Estimates, from a fitted model

# ML-estimated elastic constant C12 [gigapascals]
titanium arsenide Ti$_2$As: 106
Al-Co-W-Nb compound Al$_{0.8}$Co$_{6.32}$W$_{0.792}$Nb$_{0.088}$: 167
Mn$_3$S$_2$F$_2$: 49.9
Ge$_3$As$_7$: 23.9
Fe-Pd compound Fe$_{0.05}$Pd$_{0.95}$: 156
iron manganese phosphide Fe$_{0.2}$Mn$_{0.8}$P: 52
Fe$_{0.943}$O$_{0.95}$S$_{0.05}$: 118
CsCdFe$_2$Ag$_2$F$_{11}$: 44.5